* La$_{2}$Ir$_{2}$Rh$_{4}$Au$_{3}$ (space group P4mm, #99): ML-DFT (r2SCAN) maximum spin moment within an atomic sphere 0.47 μ_B